Source of all values: a machine-learned model estimating the named method's output, not calculations or measurements. Some random noise has been added.

For the dopant-decorated vacancy AlGa3V in Ge, we find the ML-estimated HSE06 total complex binding energy (summed formation energies of the neutral constituents minus that of the neutral cluster) to be 2.6 eV.
The ML-estimated r2SCAN+rVV10 number for the relaxed film-substrate work of separation of the interface between Ta(110) and MoN(10$\bar{1}$0) (δ-MoN type) containing 7.8e14 hydrogen atoms per square centimetre (remark: this method has passed no lab check, and failed one on pairs that react) is about 3.2 J m-2.
ML-estimated HSE06 predicts the association energy (neutral pair from neutral constituents, energy released on pairing) for the Au–Pd complex (Au_i–Pd_Si) in hafnon (hafnium silicate) to be 3.45 eV.
In the ML-estimated HSE06 description of the (S_Si–Nb_i) defect complex in zinc-blende SiGe (No. 216, an ordered alloy), the association energy (positive means attraction) for neutral defects is 1.6 eV.
ML-estimated r2SCAN puts the relaxed interfacial work of separation for an interface holding a sheet density of 5.7e14 fluorine atoms per cm² between Ta(110) and ZrO2-terminated BaZrO$_3$(001) (cubic perovskite type) (remark: not checked against measurements) at about 1.2 J m-2.
If ML-estimated HSE06 is used for carbon at a site normally held by Se adjacent to the lithium adatom in 1L-MoSe$_2$, the resulting neutral-pair binding energy is 2.1 eV.
